Calculated results with some random noise added

We ran approximate HSE06 hybrid DFT on W on Hf's site next to a vacancy of O in monoclinic HfO2 [P21/c] and found that its E(2+/+) - E_VBM is 3.12 eV.